ML estimates for possibly hypothetical materials (not calculations):

Crystal & Symmetry & Case & Functional & Remark & Result \\
\hline
Mg2 Ni1 O6 Ta1 & C2/m & - & ML-r²SCAN+U & - & electron effective mass m* 1.88 m_e \\
F1 Se1 Y1 & P3m1 & 300 K & ML-r²SCAN+rVV10 & - & lattice thermal conductivity κ$_{pure}$ of isotopically pure material 5.7 W/m-K \\
Al1 S2 Ti1 & Amm2 & - & ML-r²SCAN+rVV10 & - & ω$_{p}$ 1.90 eV \\
NdO$_{1.09}$N$_{0.27}$–gallium nitride interface & - & - & ML-r²SCAN with hybrid band edges & a learned potential made the glass; this method failed a lab check; 4f levels left out & conduction band offset (insulator relative to the semiconductor) 0.75 eV \\
GaAs/In0.5Al0.5P on Al0.625Ga0.375As(001) & - & - & ML-HSE06 + SOC & this method failed a lab check & CBO (second layer relative to the first layer) 0.15 eV \\
InBi on CdSe(0001) & - & - & ML-r²SCAN with HSE06 band edges & this method failed a lab check & electron barrier height -0.08 eV \\
As6 Mn1 O24 V3 & P1 & - & ML-r²SCAN+U & - & bulk modulus 50.8 GPa \\
Ag1 Ba2 O6 Pu1 & I4/m & - & ML-r²SCAN+U+rVV10 & - & shear modulus G 28.2 GPa \\
BeZnP4 & P212121 & (010) surface & ML-r2SCAN meta-GGA & - & γ$_{surf}$ 0.86 J m⁻² \\
(100) Ba1 Nb1 O6 Sr1 Y1 surface & P4$_{2}$/n & from the bulk band edges & ML-HSE06 hybrid DFT & - & ionization potential 6.84 eV \\
RbO (001) on top of hexagonal molybdenum disulfide (0001) & - & - & ML-r²SCAN+rVV10 with HSE06 band edges & - & VBO (film relative to the substrate) 0.36 eV \\
NbSe2Cl2 & P-1 & (11-1) surface & ML-r²SCAN+rVV10 & - & γ$_{surf}$ 0.25 J m⁻² \\
Ni3 Pt7 & C2/m & - & ML-r²SCAN+rVV10 & - & bulk modulus 253 GPa \\
aluminum (111) on top of zirconia (001) (baddeleyite structure) & - & - & ML-r²SCAN+rVV10 with HSE06 band edges & - & electron barrier height 0.90 eV \\
rubidium bromide (100)/cubic tantalum nitride (100) & - & - & ML-r²SCAN+rVV10 & this method failed a lab check & separation work 0.40 J m⁻² \\
C$_{3}$H$_{6}$N$_{8}$Sr$_{2}$O$_{4}$ & P-1 & - & ML-r²SCAN+rVV10 & - & m$_{h}$* 9.8 m_e \\
amorphous As$_{39}$P$_{7}$Ag$_{54}$ & - & - & ML-r²SCAN+rVV10 & a learned potential made the glass & material density 7.52 g/cm³ \\
amorphous 77Nb$_{2}$O$_{5}$–23MgO (mol%) & - & - & ML-r²SCAN+rVV10 & a learned potential made the glass & elastic modulus (E) 71 GPa \\
O1 Se1 Th1 & P4/nmm & - & ML-r2SCAN meta-GGA & - & ε$_{inf}$ 7.45 \\
Be1 F6 Ge1 & R-3 & - & ML-r2SCAN meta-GGA & - & m$_{h}$* 10.9 m_e \\
CuZrTaS5 & Cmc21 & S vacancy, in the growth that favours it most & ML-r²SCAN with HSE06 band edges & further charges may be stable & formation energy for E$_{F}$ in the middle of the band gap 1.27 eV \\
Al1 B1 S3 & R-3 & carriers: holes & ML-HSE06 with spin-orbit coupling where it matters, averaged at 300 K, over all directions & - & HSE06 mean hole effective mass m$_{h}$* 1.01 m_e \\
amorphous Fe64Si18Nb18 & - & - & ML-r2SCAN meta-GGA & a learned potential made the glass; the modulus is about 15% above a fully relaxed glass's & elastic modulus (E) 155 GPa \\
LaPd5 on CdZnTe2(110) & - & - & ML-r2SCAN meta-GGA & - & interface energy -0.16 J m⁻² \\